Surrogate-model predictions

Q: What does ML-predicted r2SCAN+rVV10 give for C2/m In2Ge2O7(010) on R-3c Ga2O3(0001)?
A: The work of separation is 2.03 J/m².

Task: estimate the ML-predicted r2SCAN+rVV10 result for a Bi$_{2}$O$_{2}$Te(112)/NaErS$_{2}$(0001) stack.
Answer: work of separation 0.62 J/m²

Task: estimate the ML-predicted r2SCAN+rVV10 result for Fd-3m LaNi2(110) on Pm-3m YbHg(110).
Answer: work of separation 2.37 J/m²

Task: estimate the ML-predicted r2SCAN+rVV10 result for a LiGa(111)/RbLaO$_{2}$(0001) stack (remark: this method failed a lab check: work of separation).
Answer: work of separation 0.27 J/m²